Formula  Theory  Remark  Estimated Tauc-plot optical bandgap [eV]
glassy Si0.49Ti0.34Li0.17O1.745  ML-r2SCAN with HSE06's shift  a learned potential made the glass; this method failed a lab check  4.59
glassy SiGeMgOxNy (Si:Ge:Mg = 56:31:13, O:N = 59:41)  ML-r2SCAN with HSE06's shift  a learned potential made the glass; this method failed a lab check  4.35
glassy Ge0.38Sb0.34S0.28  ML-r2SCAN with HSE06's shift  a learned potential made the glass; this method failed a lab check  0.34
amorphous Nb79Mo21 oxide  ML-r2SCAN with HSE06's shift  a learned potential made the glass; this method failed a lab check  4.00
glassy Y0.46Si0.37B0.17O1.685  ML-r2SCAN with HSE06's shift  a learned potential made the glass; this method failed a lab check  6.31
amorphous Mo60Te25Al15 oxynitride with 40% N  ML-r2SCAN with HSE06's shift  a learned potential made the glass; this method failed a lab check  2.90
glassy Hf0.6Ga0.4O1.8  ML-r2SCAN with HSE06's shift  a learned potential made the glass; this method failed a lab check  5.08
amorphous Al94B6 oxide  ML-r2SCAN with HSE06's shift  a learned potential made the glass; this method failed a lab check  5.63
glassy In0.08As0.46Se0.46  ML-r2SCAN with HSE06's shift  a learned potential made the glass; this method failed a lab check  1.28
glassy SiBAlOxNy (Si:B:Al = 70:21:9, O:N = 85:15)  ML-r2SCAN with HSE06's shift  a learned potential made the glass; this method failed a lab check  6.13
glassy In0.43La0.39Hf0.18O1.59  ML-r2SCAN with HSE06's shift  a learned potential made the glass; this method failed a lab check  3.79
glassy SiYOxNy (Si:Y = 93:7, O:N = 61:39)  ML-r2SCAN with HSE06's shift  a learned potential made the glass; this method failed a lab check  5.05
amorphous As57Mg24B19 oxide  ML-r2SCAN with HSE06's shift  a learned potential made the glass; this method failed a lab check  4.68
glassy Ge0.36Te0.25S0.39  ML-r2SCAN with HSE06's shift  a learned potential made the glass; this method failed a lab check  0.97
glassy Ge0.16As0.25Se0.54S0.05  ML-r2SCAN with HSE06's shift  a learned potential made the glass; this method failed a lab check  1.66
glassy Si0.36Al0.3Ge0.2B0.14O1.78  ML-r2SCAN with HSE06's shift  a learned potential made the glass; this method failed a lab check  5.49
glassy La0.36Ta0.34Ti0.3O1.99  ML-r2SCAN with HSE06's shift  a learned potential made the glass; this method failed a lab check  4.53
amorphous Sb37Ca32B19Ti12 oxide  ML-r2SCAN with HSE06's shift  a learned potential made the glass; this method failed a lab check  4.14
glassy Ta0.46Al0.31Mg0.23O1.845  ML-r2SCAN with HSE06's shift  a learned potential made the glass; this method failed a lab check  4.97
amorphous Ge50Ta28Zr22 oxide  ML-r2SCAN with HSE06's shift  a learned potential made the glass; this method failed a lab check  5.06
glassy Hf0.53La0.23Ta0.24O2.005  ML-r2SCAN with HSE06's shift  a learned potential made the glass; this method failed a lab check  5.10
88HfO2·8GeO2·4WO3 glass  ML-r2SCAN with HSE06's shift  a learned potential made the glass; this method failed a lab check  4.69
amorphous Y75Si25 oxide  ML-r2SCAN with HSE06's shift  a learned potential made the glass; this method failed a lab check  5.70
glassy Sb0.47Se0.4S0.13  ML-r2SCAN with HSE06's shift  a learned potential made the glass; this method failed a lab check  1.10